Estimated by a model fitted to DFT

When the monoclinic Al2Ge2O7(11-1)/rhombohedral B(01-12) interface is calculated with ML-estimated r2SCAN+rVV10, the separation work is 2.43 J m-2. When the CsCl-type YbIn(110)/cubic BP(110) interface is calculated with ML-estimated r2SCAN+rVV10 (remark: this method failed a lab check: work of separation), the separation work is 2.02 J m-2. When the hexagonal TaS2(0001)/hexagonal Nd(0001) interface is calculated with ML-estimated r2SCAN+rVV10, the separation work is 2.55 J m-2. When the trigonal Sc2C(01-11)/cubic V3Si(100) interface is calculated with ML-estimated r2SCAN+rVV10, the separation work is 3.13 J m-2. We ran ML-estimated r2SCAN+rVV10 on Fm-3m LiH(100) on Fd-3m CoAl2O4(110) and found that its separation work is 0.98 J m-2. We ran ML-estimated r2SCAN+rVV10 on the β-Zr2N2S(0001)/δ-ZnCl2(100) interface and found that its separation work is 1.06 J m-2. When the cubic NiAl(110)/orthorhombic HfSi2(010) interface is calculated with ML-estimated r2SCAN+rVV10, the separation work is 3.3 J m-2. When the tetragonal NbP(001)/orthorhombic PtGe(101) interface is calculated with ML-estimated r2SCAN+rVV10, the separation work is 3.74 J m-2.